- RbCdCl₃ [Pm-3m, No. 221]: ML-r²SCAN+rVV10 shear modulus 17.2 GPa
- film of cubic NbN(100) on Ba₂PbO₄(112): ML-r²SCAN+rVV10 with HSE06 band edges (remark: this method failed a lab check) φBn -0.17 eV